Estimates, from a fitted model

Columns: ML-estimated bandgap [eV]; ML-estimated bulk modulus [gigapascals]
OSe14Y10, 2.0, 70
HfTl1.6Na0.4PbS4 [C2/c, monoclinic], 1.6, 40.4
RbLi3Ag6MoO8, 2.3, 59
CdSiN2, 3.2, 185
Ti2P2PdSe6S4, 1.1, 24.6
Zn3Sb1.8As0.2, 0.50, 54
Cd0.93Ni0.07S, 2.3, 61
Cd0.79Mg0.21Te, 1.9, 39.9
Co0.18Zn0.82SiN2, 3.7, 199
Cs2In2PdS6, 2.0, 21.8
NaInGeTe4, 1.2, 17.4
SrZn1.95Cd0.05As2 [P-3m1], 1.0, 59
Y2Se0.15S2.85 [P21/m], 2.8, 73
GaP0.83Sb0.17 [F-43m, cubic], 1.8, 81
CuSb2Se6, 0.9, 32.6
LaCuSe0.8S0.2O, 2.8, 82